## C₁₄F₂₀CuN₄O₁₂Zn in No. 2
ML-r2SCAN+rVV10 results
compression modulus: 15.8 GPa

## Zn₃Tl–a-ZrO₂ interface
ML-DFT (r2SCAN) results
remark: a learned potential made the glass
W_sep (unrelaxed): 0.52 J/m2

## Ba11Zn2Ga2Ni3P3 in P-6m2
ML-r2SCAN+rVV10 results
ω_p: 1.52 eV

## Pd₂Rh₃In₃ (041) in No. 55
ML-r2SCAN+rVV10 results
workfunction: 4.72 eV

## interface between RhSi and GaN(101̄0)
ML-DFT (r2SCAN) results
interface energy per unit area: 1.64 J/m2

## V3Fe3C in Fd-3m
ML-DFT-PBEsol results
electrical resistivity at 300 K: 128 μΩ-cm

## Ba₃SrCa₂ in No. 123
ML-DFT (r2SCAN) results
ω_p: 1.91 eV

## RbHf₅N₆ in No. 194
ML-r2SCAN+rVV10 results
estimated E_gap: 0.00 eV

## 1L MoTe₂/VS₂
ML-r2SCAN+rVV10 results
W_ad (unrelaxed): 0.35 J/m2

## HgMg2As2 in P-3m1
ML-DFT (r2SCAN) results
static ε_r: 23.0

## marcasite-type OsSb₂(010)/hexagonal perovskite Ba₅Nb₄O₁₅(0001)
ML-r2SCAN+rVV10 results
remark: this method failed a lab check
work of interfacial separation: 0.32 J/m2

## ScB₂ in No. 191, V_B⁰, B-rich
ML-DFT (r2SCAN) results
defect formation energy: 3.41 eV